Learned estimates of DFT results

ReO3 on GaN(10-10) / ML-r2SCAN / interfacial energy -0.06 J m-2